A fitted model's guesses for materials that may not exist.

According to ML-r2SCAN+rVV10 with HSE06 band edges, a Ni (100) contact to phosphorene monolayer (remark: this method failed a lab check) has a Schottky barrier Φn of 0.52 eV. At the ML-r2SCAN, quasi-harmonic to first order level, PdCo4O5 [#84] shows a mean linear thermal expansion coefficient at 300 K from r2SCAN of 5.4 10⁻⁶/K.